Estimates for ideal, clean interfaces

Calculations on Ni(111) on Ti-ended Ti2SnC(0001) (211 MAX structure) with ML-estimated r²SCAN+rVV10 (remark: this method has passed no lab check, and failed one on pairs that react) yield a reversible work per unit area to separate the interface into two free surfaces of 5.29 J m⁻². With ML-estimated r²SCAN+rVV10, we obtain for ScPt₃(110) grown on Mg(10-11) a work per unit area to separate the interface into two free surfaces of 3.9 J m⁻². Calculations on KBr(100) grown on Te(10-10) with ML-estimated r²SCAN+rVV10 yield a work per unit area to separate the interface into two free surfaces of 0.21 J m⁻². Calculations on ThN(100) grown on AlNbO₄(001) with ML-estimated r²SCAN+rVV10 (remark: this method failed a lab check: work of separation) yield a work per unit area to separate the interface into two free surfaces of 1.89 J m⁻².